Surrogate-model predictions

cubic ScAl3(111)/hexagonal Nb2GaC(0001) interface
functional: ML-estimated r2SCAN+rVV10
work of separation W_sep: 3.86 J m-2

B2 TiRe(110)/hexagonal Ta4AlC3(0001) interface
functional: ML-estimated r2SCAN+rVV10
work of separation W_sep: 5.64 J m-2

Pt3Sn(111) on Ta2C(01−11) (anti-CdI2 structure)
functional: ML-estimated r2SCAN+rVV10
remark: this method has passed no lab check, and failed one on pairs that react
work of separation W_sep: 3.73 J m-2

cubic ScS(100)/rock-salt KF(100) interface
functional: ML-estimated r2SCAN+rVV10
remark: this method failed a lab check: work of separation
work of separation W_sep: 0.58 J m-2

cubic RbBr(110)/TiSi2-type RuAl2(111) interface
functional: ML-estimated r2SCAN+rVV10
work of separation W_sep: 0.36 J m-2

Fm-3m NbN(100) on Im-3m Li(110)
functional: ML-estimated r2SCAN+rVV10
work of separation W_sep: 1.7 J m-2

CrB-type TaB(010)/monoclinic Y2Si2O7(010) interface
functional: ML-estimated r2SCAN+rVV10
remark: this method failed a lab check: work of separation
work of separation W_sep: 2.16 J m-2

cubic LaSn3(110)/tetragonal PdHg(110) interface
functional: ML-estimated r2SCAN+rVV10
work of separation W_sep: 1.6 J m-2

R-3c LaCuO3(11-20) on Pm-3m NbIr3(110)
functional: ML-estimated r2SCAN+rVV10
work of separation W_sep: 4.22 J m-2

fcc Au(110)/orthorhombic Ag2SO4(011) interface
functional: ML-estimated r2SCAN+rVV10
remark: this method failed a lab check: work of separation
work of separation W_sep: 1.24 J m-2

hexagonal Dy(0001)/orthorhombic CoGe2(110) interface
functional: ML-estimated r2SCAN+rVV10
work of separation W_sep: 3.48 J m-2

tetragonal Sr2Nb5O9(001)/hexagonal SrAs(10-10) interface
functional: ML-estimated r2SCAN+rVV10
remark: this method failed a lab check: work of separation
work of separation W_sep: 1.27 J m-2

α-Ti3SiC2(0001)/trigonal HfTe2(0001) interface
functional: ML-estimated r2SCAN+rVV10
work of separation W_sep: 1.93 J m-2

P6/mmm ScB2(0001) on P63mc AlN(0001)A
functional: ML-estimated r2SCAN+rVV10
remark: this method failed a lab check: work of separation
work of separation W_sep: 4.29 J m-2

Au(111)/MoB(110)
functional: ML-estimated r2SCAN+rVV10
remark: this method has passed no lab check, and failed one on pairs that react
work of separation W_sep: 2.6 J m-2

AgMg(110)/MgB-terminated MgB2(10−14)
functional: ML-estimated r2SCAN+rVV10
remark: this method has passed no lab check, and failed one on pairs that react
work of separation W_sep: 1.94 J m-2

orthorhombic CoGe2(111)/tetragonal Cr5B3(001) interface
functional: ML-estimated r2SCAN+rVV10
work of separation W_sep: 4.68 J m-2

CrB-type TaB(001)/δ-NbN(100) interface
functional: ML-estimated r2SCAN+rVV10
work of separation W_sep: 3.78 J m-2

tetragonal Ni3P(100)/cubic TiIr3(100) interface
functional: ML-estimated r2SCAN+rVV10
work of separation W_sep: 4.44 J m-2

Pa-3 PdSb2(100) on P213 CoSi(100)
functional: ML-estimated r2SCAN+rVV10
work of separation W_sep: 1.85 J m-2

monoclinic NbTe2(20-1)/monoclinic ZnV2O6(201) interface
functional: ML-estimated r2SCAN+rVV10
remark: this method failed a lab check: work of separation
work of separation W_sep: 0.33 J m-2

α-MoGe2(001)/AlB2-type YbSi2(11-21) interface
functional: ML-estimated r2SCAN+rVV10
work of separation W_sep: 2.91 J m-2

cubic CdSe(110)/cubic InAs(110) interface
functional: ML-estimated r2SCAN+rVV10
work of separation W_sep: 1.14 J m-2

γ′-Cu3Al(100)/cubic PrB6(111) interface
functional: ML-estimated r2SCAN+rVV10
work of separation W_sep: 1.98 J m-2